ZnS (Fm-3m, No. 225), (331) slab, from the bulk band edges by ML-DFT (r2SCAN) -> E_vac − E_VBM 5.9 eV